Machine-learning estimates, not calculations

{"compound": "monoclinic HfO2", "system": "hafnium–lithium defect pair (Hf_i–Li_i)", "method": "ML-predicted HSE06", "binding energy of the complex (neutral pair from neutral constituents, isolated defects minus complex) [eV]": 0.94}